| Compound | Space group | System | Functional | Remark | Result |
|---|---|---|---|---|---|
| AuRu$_4$Be$_9$Hf$_2$ | P4$_2$/m | - | ML-DFT-r2SCAN | - | shear modulus 95 GPa |
| BiAl2Zr5Sr | Cmcm | - | ML-r2SCAN+rVV10 | - | plasma frequency 2.30 eV |
| BiPbZn$_6$ | P4/mmm | - | ML-r2SCAN+rVV10 | - | energy of formation 0.17 eV per atom |
| Ga$_2$Fe$_5$C$_3$ | R-3m | V$_{\mathrm{Fe}}$ migration, path: the easiest | ML-r2SCAN on a learned potential's paths | - | migration barrier 2.13 eV |
| P21/c As2Se3(010) on I4/mmm Sr4P2O(110) | - | - | ML-r2SCAN+rVV10 with HSE06 band edges | - | valence offset (film less substrate) -1.02 eV |
| AlMn$_3$Mo$_2$W | P4/mmm | - | ML-DFT-r2SCAN | - | bulk modulus 164 GPa |
| Ba$_5$Ge$_2$N$_6$ | C2/m | N$_{\mathrm{Ba}}$ | ML-DFT-HSE06 | further charges may be stable | transition level above valence band (+1/0) 1.05 eV |
| LuB$_2$ on a CdZnTe$_2$(001) substrate | - | - | ML-r2SCAN with HSE06 band edges | this method failed a lab check | electron barrier 0.57 eV |
| Mn$_4$Fe$_3$As$_4$Ru | P-31m | - | ML-DFT-r2SCAN | - | bulk modulus 108 GPa |
| gallium(III) phosphide | F-43m | Fe$_{\mathrm{Ga}}$ | ML-r2SCAN with HSE06 band edges | further charges may be stable | transition level above valence band (0/-1) 0.93 eV |
| Zr$_3$Br$_2$Cl$_4$ | Pmmn | - | ML-r2SCAN+rVV10 | - | hole mass 0.62 m_e |
| Ga$_{14}$Ca$_{11}$O$_{32}$ | C2 | V$_{\mathrm{O}}$, in the growth regime where the defect forms most readily | ML-r2SCAN with HSE06 band edges | further charges may be stable | formation energy with Fermi level in mid gap -0.01 eV |
| Ru$_{11}$CrYb$_4$B$_8$ | C2/m | - | ML-DFT-r2SCAN | - | plasma frequency 2.17 eV |
| amorphous Zr59S41 oxynitride with 37% N | - | - | ML-DFT-r2SCAN | a learned potential made the glass | static dielectric constant 19.4 |
| a-Al$_{0.47}$Ge$_{0.43}$Ti$_{0.1}$O$_{1.765}$ | - | - | ML-DFT-r2SCAN | a learned potential made the glass | formation energy -2.66 eV/atom |
| Cu(100) contact to ZrNCl monolayer | - | - | ML-r2SCAN+rVV10 | - | unrelaxed work of separation 0.44 J/m² |